Task: estimate the ML-r2SCAN meta-GGA result for ZnBi₄O₉ in P2/c, #13.
Answer: r2SCAN-calculated ε_inf 5.92

Task: estimate the ML-r2SCAN meta-GGA result for amorphous As97Y3 oxynitride with 15% N (remark: a learned potential made the glass).
Answer: estimated electronic band gap taking tail states into account 2.69 eV